Output of a DFT surrogate for real and hypothetical materials (not first-principles results).

Calculations on C11H8Sb2 [Cmce] with ML-r2SCAN+rVV10 yield an electron effective mass m* of 1.3 mₑ.
With ML-r2SCAN, we obtain for GaMgCuAgBr6 [P2221] a r2SCAN electronic dielectric constant of 3.9.
Calculations on the palladium (111)/single-layer bismuth oxybromide contact with ML-r2SCAN+rVV10 with HSE06 band edges (remark: this method failed a lab check) yield an electron Schottky barrier of -0.2 eV.
Calculations on AlZn2AsO6 [C2/c] with ML-r2SCAN+U, with HSE06's ε∞ yield a static dielectric constant ε0 of 10.
With ML-HSE06, we obtain for amorphous As55Se28Te17 (remark: a learned potential made the glass) an estimated energy gap excluding band tails of 1.7 eV.
Calculations on La2Y4Sn3Ir6 [Cm] with ML-HSE06 yield an estimated VBM–CBM gap of 0.0 eV.
Calculations on C10H8Br2N2Zn [C2/c] with ML-HSE06 yield an estimated VBM–CBM gap of 3.7 eV.
Calculations on Mn2ZrMoO8 [Cmmm] with ML-r2SCAN+U yield an electron effective mass m* of 1.4 mₑ.
With ML-r2SCAN+rVV10 with HSE06 band edges, we obtain for Im-3m Nb(110) on R-3m NaInSe2(11-20) (remark: this method failed a lab check) an electron Schottky barrier of -0.1 eV.
Calculations on amorphous Y0.58Al0.42O0.83N0.447 with ML-r2SCAN (remark: a learned potential made the glass) yield a static dielectric constant of 16.
Calculations on FeY2SbO7 [Imma] with ML-r2SCAN+U and HSE06 yield a static dielectric constant ε0 of 22.
With ML-r2SCAN, we obtain for KAsClBr3 [P-1] an electron effective mass m* of 1.4 mₑ.
Calculations on the (10-14) surface of W4N3H [P63/mmc] with ML-PBEsol yield an E_surf of 2.9 J/m².
With ML-HSE06 + spin-orbit coupling, we obtain for In0.4375Ga0.5625As/AlP on InP(001) (remark: this method failed a lab check) an Ev(first layer) - Ev(second layer) of 0.6 eV.
Calculations on nickel diselenide [Pnma] with ML-r2SCAN+rVV10 yield an estimated VBM–CBM gap of 0.0 eV.
With ML-r2SCAN, we obtain for the (213) CoAg2SiS4 surface [I-42m] (from the bulk band edges) a VBM depth below vacuum of 6.0 eV.
Calculations on CsLi3Ni4As4O16 [R3] with ML-r2SCAN+U yield an electron effective mass m* of 0.5 mₑ.
With ML-r2SCAN+rVV10, we obtain for amorphous Si45B27C15H13 (2.463 g/cm3) (remark: a learned potential made the glass) an elastic modulus of 167 GPa.
Calculations on amorphous Zr0.7Sn0.3O1.71N0.19 on Ge with ML-r2SCAN with hybrid band edges (remark: a learned potential made the glass; this method failed a lab check) yield a conduction band discontinuity (insulator relative to the semiconductor) of 1.3 eV.
With ML-r2SCAN+rVV10 with HSE06 band edges, we obtain for CuZn(110) on CuAlO2(01−12) (delafossite structure) an electron Schottky barrier of 1.7 eV.
With ML-r2SCAN, we obtain for amorphous 52Al2O3-19Ga2O3-15In2O3-14Sc2O3 (mol%) (remark: a learned potential made the glass) a static dielectric constant of 11.
With ML-r2SCAN+rVV10 with HSE06 band edges, we obtain for Li(110) on Sr-ended SrHfO3(101) (orthorhombic perovskite structure) an electron Schottky barrier of 1.5 eV.
Calculations on SnP7Si8O24 [R-3] with ML-r2SCAN+U yield a rigidity modulus of 25 GPa.
With ML-RPBE, we obtain for the (0001) Sn2SrAs2 surface [R-3m] an E_surf of 0.1 J/m².
With ML-r2SCAN, we obtain for the (101) CuRbF5 surface [P4/mmm] an E_surf of 0.2 J/m².
Calculations on TiPt8 on Si(110) with ML-r2SCAN yield an interfacial energy γ of -1.8 J/m².
Calculations on the osmium (0001)/single-layer titanium trisulfide contact with ML-r2SCAN+rVV10 yield an unrelaxed work of adhesion of 3.0 J/m².
With ML-r2SCAN+rVV10, we obtain for C17H16N4O2 [P-1] a mh of 10 mₑ.
With ML-r2SCAN+rVV10, we obtain for BaGeO7Te2 [C2] an electron effective mass m* of 1.3 mₑ.
With ML-r2SCAN+rVV10 with HSE06 band edges, we obtain for the rhenium (0001)/single-layer platinum ditelluride contact (remark: this method failed a lab check) an electron Schottky barrier of 0.9 eV.
Calculations on tetragonal copper indium sulfide (101)/trigonal calcium magnesium nitride (0001) with ML-r2SCAN+rVV10 (remark: this method failed a lab check) yield a work of separation W_sep of 0.9 J/m².
With ML-r2SCAN+rVV10 with HSE06 band edges, we obtain for cubic neodymium monoselenide (100)/orthorhombic dicalcium silicide (001), coincidence cell 4 (remark: this method failed a lab check; 4f levels left out) an electron Schottky barrier of 0.4 eV.